Estimated by a model fitted to DFT

{"formula": "germanium (Ge)", "case": "O–Ga defect pair (O(Ge)–Ga(Ge))", "xc": "ML-HSE", "binding energy (positive if they attract) (Fermi level at the valence band's top) [eV]": 1.22}
{"formula": "hafnia (HfO₂)", "sg": "Pca2₁", "case": "Cu–P defect pair (Cuᵢ–P(O))", "xc": "estimated HSE", "binding energy (positive if they attract) (Fermi level at mid-gap) [eV]": 0.99}
{"formula": "cubic diamond (C)", "case": "Mn on C's site next to S on C's site", "xc": "surrogate HSE", "remark": "shallow levels aren't counted", "transition level above valence band (+2/+1) [eV]": 1.05}
{"formula": "CuAu-type In₀.₅Ga₀.₅As", "case": "Cl–vacancy defect pair (Clᵢ–V(In)), ordered alloy structure", "xc": "estimated HSE", "binding energy (positive if they attract) (v_In(-2) + Cl_i(+1) → v_In–Cl_i(-1)) [eV]": 1.84}
{"formula": "α-aluminum oxide", "case": "Sn–As defect pair (Sn(Al)–As(Al))", "xc": "ML-predicted HSE", "remark": "shallow levels aren't counted", "transition level above valence band (+2/+1) [eV]": 3.3}
{"formula": "Cu2O", "sg": "Pn-3m", "case": "Si on Cu's site next to a vacancy of O", "xc": "ML-estimated HSE", "binding energy (positive if they attract) (Si_Cu(0) + v_O(0) → Si_Cu–v_O(0)) [eV]": 0.12}
{"formula": "tetragonal zirconium dioxide", "sg": "P4₂/nmc", "case": "diffusion of the Zn(Zr)-V(Zr) complex, net charge -6", "xc": "ML-estimated r²SCAN", "migration barrier [eV]": 2.56}
{"formula": "bixbyite yttria", "case": "Sn–I defect pair (Sn(Y)–I(O))", "xc": "ML-estimated HSE", "remark": "shallow levels aren't counted", "transition level above valence band (+2/0) [eV]": 3.57}
{"formula": "HfZrO4", "sg": "Pc", "case": "Ag on Hf's site next to Na on Hf's site, an ordered alloy", "xc": "surrogate HSE", "binding energy (positive if they attract) (Ag_Hf(0) + Na_Hf(0) → Ag_Hf–Na_Hf(0)) [eV]": 1.12}
{"formula": "gallium(III) nitride (GaN)", "case": "Sn–Li defect pair (Sn(Ga)–Li(Ga))", "xc": "ML-predicted HSE", "remark": "shallow levels aren't counted", "transition level above valence band (+1/0) [eV]": 0.22}
{"formula": "beta-silicon nitride", "sg": "P6₃/m", "case": "O–Be defect pair (O(N)–Be(Si))", "xc": "surrogate HSE", "remark": "shallow levels aren't counted", "transition level above valence band (0/-1) [eV]": 0.53}
{"formula": "rocksalt titanium monocarbide", "sg": "Fm-3m", "case": "diffusion of the As(C)-V(C) complex", "xc": "surrogate r²SCAN", "migration barrier [eV]": 4.91}
{"formula": "4H-silicon carbide", "case": "Cl–S defect pair (Clᵢ–S(C))", "xc": "ML-predicted HSE", "binding energy (positive if they attract) (S_C(0) + Cl_i(-1) → S_C–Cl_i(-1)) [eV]": 0.75}
{"formula": "rhombohedral yttrium oxyfluoride", "sg": "R-3m", "case": "interstitial Hf diffusion, singly positive", "xc": "ML-r²SCAN", "migration barrier [eV]": 2.05}
{"formula": "zinc(II) oxide (ZnO)", "case": "Y–Na defect pair (Y(Zn)–Na(Zn))", "xc": "ML-HSE", "binding energy (positive if they attract) (Fermi level at the conduction band's bottom) [eV]": 0.5}
{"formula": "aluminum nitride (AlN)", "case": "Nb–As defect pair (Nb(Al)–As(N))", "xc": "ML-estimated HSE", "remark": "shallow levels aren't counted", "transition level above valence band (+1/0) [eV]": 3.78}